Surrogate-model predictions

bixbyite In2O3 [Ia-3], interstitial F next to interstitial O by ML-HSE06 -> binding energy (positive if they attract) (between neutral defects) 0.77 eV
zircon-type HfSiO4, Ga_Si-Cl_i by ML-HSE06 -> binding energy (positive if they attract) (Ga_Si(-1) + Cl_i(0) → Ga_Si–Cl_i(-1)) 0.45 eV
h-BN [P63/mmc], Cd on B's site next to Mg on B's site by ML-estimated HSE06 -> binding energy (positive if they attract) (Cd_B(0) + Mg_B(+1) → Cd_B–Mg_B(+1)) 1.46 eV
ferroelectric orthorhombic HfO2, Se_O-W_Hf by ML-HSE06 -> binding energy (positive if they attract) (Se_O(+2) + W_Hf(+2) → Se_O–W_Hf(+4)) -0.16 eV
zinc-blende InP [F-43m], N on P's site next to a vacancy of In by surrogate HSE06 -> binding energy (positive if they attract) (Fermi level at the conduction band's bottom) 0.36 eV
tetragonal SrTiO3 [I4/mcm], Y on Sr's site next to interstitial N by ML-predicted HSE06 (remark: shallow levels aren't counted) -> transition level above valence band (+2/+1) 1.84 eV
molybdenite (MoS2) [P63/mmc, No. 194], Cl_S-Cl_i by surrogate HSE06 (remark: shallow levels aren't counted) -> transition level above valence band (+1/0) 0.52 eV
diamond-cubic C, V_C-mediated O_C diffusion, +1 charge state by surrogate HSE06 -> migration barrier 6.42 eV
AlN, W_Al-Mn_i by ML-estimated HSE06 (remark: shallow levels aren't counted) -> transition level above valence band (+4/+3) 1.21 eV
wurtzite BeO [P63mc, No. 186], B_Be-Lu_Be by ML-predicted HSE06 -> binding energy (positive if they attract) (B_Be(+1) + Lu_Be(+1) → B_Be–Lu_Be(+2)) -0.35 eV
InGaZnO4 [P2/m, No. 10], Ti_Zn-V_Ga, atomically ordered alloy by surrogate HSE06 (remark: shallow levels aren't counted) -> transition level above valence band (+2/0) 0.91 eV
AlAs, Re_Al-H_i by ML-HSE06 -> binding energy (positive if they attract) (Re_Al(+1) + H_i(-1) → Re_Al–H_i(0)) 0.94 eV
monoclinic ZrO2 [P21/c, No. 14], Cd_Zr-Fe_Zr by ML-predicted HSE06 -> binding energy (positive if they attract) (Cd_Zr(-2) + Fe_Zr(-2) → Cd_Zr–Fe_Zr(-4)) -0.58 eV
alpha-Al2O3 [R-3c], Zn on Al's site next to interstitial F by ML-estimated HSE06 (remark: shallow levels aren't counted) -> transition level above valence band (-1/-2) 2.44 eV
Si, Au_Si-Au_Si by ML-estimated HSE06 -> binding energy (positive if they attract) (between neutral defects) 1.57 eV
beta-Ga2O3, La_Ga-Se_O by ML-HSE06 -> binding energy (positive if they attract) (La_Ga(0) + Se_O(+4) → La_Ga–Se_O(+4)) 0.53 eV